Values estimated by a neural network for real and hypothetical materials (not simulated directly)

* weberite-type Y<sub>3</sub>TaO<sub>7</sub> [C222<sub>1</sub>], titanium-on-tantalum substitution, defect formation energy minimized over growth conditions: ML-r2SCAN with HSE06 band edges (remark: further charges may be stable) defect formation energy at mid-gap -0.48 eV
* In<sub>2</sub>SiF<sub>6</sub> [P6<sub>3</sub>mc]: ML-r2SCAN meta-GGA electron effective mass 0.78 m₀
* monolayer WS2 on ZrTe2: ML-r2SCAN+rVV10 work per unit area to rigidly separate the interface 0.27 J/m²
* Ga(010) on PbWO4(101) (scheelite structure): ML-r2SCAN+rVV10 with HSE06 band edges barrier height Φ<sub>Bn</sub> 1.80 eV
* Sr<sub>4</sub>Co<sub>3</sub>IrO<sub>12</sub> [R-3], (0001) surface plane: ML-r2SCAN meta-GGA E<sub>surf</sub> 0.89 J/m²
* Ge<sub>2</sub>Si<sub>2</sub>O<sub>7</sub> [P2<sub>1</sub>]: ML-r2SCAN meta-GGA static relative permittivity 5.64
* CaW4O12 [Im-3m]: ML-r2SCAN meta-GGA enthalpy of formation -2.45 eV/atom
* film of orthorhombic Mg<sub>2</sub>SiO<sub>4</sub>(101) on cubic NaCl(110): ML-r2SCAN+rVV10 (remark: this method failed a lab check) work of separation per unit area 1.06 J/m²
* BaAl<sub>2</sub>Ge<sub>2</sub>O<sub>8</sub> [C2/c], strontium-on-barium substitution, defect formation energy minimized over growth conditions: ML-r2SCAN with HSE06 band edges (remark: further charges may be stable) defect formation energy at mid-gap 0.32 eV
* MoW2B [Cmcm], (010) surface: ML-r2SCAN meta-GGA E<sub>surf</sub> 3.24 J/m²
* F-doped hcp-Co at 500 K: ML-r2SCAN meta-GGA GB segregation free energy -1.15 eV
* InAlS<sub>3</sub> [P-31m], one indium and one aluminum atom with their lattice sites swapped, charge: 0: ML-r2SCAN+rVV10 formation energy of a pair of neighbouring anti-site defects 0.20 eV
* Y<sub>6</sub>Fe<sub>2</sub>N [Fm-3m], neutral nitrogen vacancy, N-rich growth conditions: ML-r2SCAN meta-GGA ΔE<sub>f</sub> 3.78 eV
* Ag<sub>2</sub>V<sub>2</sub>O<sub>7</sub> [P-1], (001) surface plane: an ML model of the study of adsorption in HSE06+D4 (starting from r2SCAN's structures) HSE06-D4 adsorption energy of NH<sub>3</sub> -1.22 eV
* LiKPtSe2 [Imm2]: ML-r2SCAN+rVV10 electron effective mass 0.55 m₀
* Ti2In5 on ZnS(110): ML-r2SCAN with HSE06 band edges (remark: this method failed a lab check) barrier height Φ<sub>Bn</sub> 1.32 eV
* HfBi<sub>2</sub>Si<sub>2</sub> [I4/mmm], (112) surface plane: ML-r2SCAN meta-GGA work function 4.22 eV
* amorphous CoZrSiP (atomic ratio Co:Zr:Si:P = 74:6:6:14): ML-r2SCAN meta-GGA (remark: a learned potential made the glass; the modulus is about 15% above a fully relaxed glass's) Young's modulus E 163 GPa
* Ba<sub>8</sub>Hf<sub>3</sub>Sb<sub>4</sub>O<sub>24</sub> [I4/mmm], (112) surface plane, from the bulk band edges: ML-HSE06 hybrid DFT IP 5.75 eV
* Li<sub>5</sub>TlO<sub>4</sub> [P4<sub>2</sub>/nmc], (103) surface plane: ML-r2SCAN meta-GGA E<sub>surf</sub> 0.81 J/m²
* amorphous Al–Si–O–N (22.4 at.% Al, 18.3 at.% Si, 37.3 at.% O and 21.9 at.% N): ML-r2SCAN meta-GGA (remark: a learned potential made the glass) formation energy per atom -2.26 eV/atom
* MgMnGa<sub>2</sub> [P4/mmm], neutral magnesium vacancy, Mg-rich growth conditions: ML-r2SCAN meta-GGA ΔE<sub>f</sub> 0.65 eV
* CaZrMoO<sub>6</sub> [P4<sub>2</sub>nm]: ML-r2SCAN meta-GGA electron effective mass 2.77 m₀
* BaThN<sub>4</sub> [C2], (001) surface plane: ML-GGA-PBEsol work function 2.02 eV
* amorphous B83Si13H4 at 1.987 g/cm³: ML-r2SCAN+rVV10 (remark: a learned potential made the glass) Young's modulus E 179 GPa
* Pd(100) contact to single-layer SnSe<sub>2</sub>: ML-r2SCAN+rVV10 with HSE06 band edges (remark: this method failed a lab check) barrier height Φ<sub>Bn</sub> 0.15 eV
* Rb<sub>3</sub>Pa(O<sub>2</sub>)<sub>4</sub> [I-42m]: ML-r2SCAN meta-GGA optical dielectric constant 2.84
* Na<sub>3</sub>BaSr<sub>2</sub>Sb<sub>3</sub> [Amm2], calculated at 300 K: ML-r2SCAN+rVV10 isotopically pure lattice thermal conductivity 2.00 W m⁻¹ K⁻¹
* Ge3Si [I-42d], neutral Si vacancy, Si-rich: ML-r2SCAN meta-GGA ΔE<sub>f</sub> 3.11 eV
* Sn8Ge23AuTe32 [#8]: ML-r2SCAN+rVV10 predicted bandgap 0.00 eV
* a-Ta<sub>0.9</sub>B<sub>0.1</sub>O<sub>1.75</sub>N<sub>0.44</sub> gate dielectric on 4H-SiC: ML-r2SCAN with hybrid band edges (remark: a learned potential made the glass; this method failed a lab check) conduction-edge offset (barrier for electrons) -0.02 eV
* MgCu<sub>3</sub>Cl<sub>2</sub>(OH)<sub>6</sub> bilayer: ML-r2SCAN+rVV10 (remark: this method failed a lab check) separation energy per unit area 0.740 J/m²